Calculated results with some random noise added

When a complex of a single H interstitial and a single F interstitial at nearest-neighbour separation in alpha-quartz SiO2 is calculated with approximate HSE06 (remark: F_i can rearrange into a lower defect), the binding energy (positive if they attract) (F_i(-1) + H_i(-1) → F_i–H_i(-2)) is -0.37 eV.
When the C-on-Al substitution immediately neighbouring one C atom in place of a host O atom in corundum (Al2O3) is calculated with approximate HSE06 (remark: a level of C_Al–C_O may be missing), the binding energy of the 0 complex is 4.12 eV.